Q: What does ML-r2SCAN+rVV10 give for LaY3S4 (#65)?
A: The Young's modulus is 122 GPa.

Q: What does ML-r2SCAN+rVV10 give for HfZrRu2Te2 (#115)?
A: The hydrostatic bulk modulus is 153 GPa.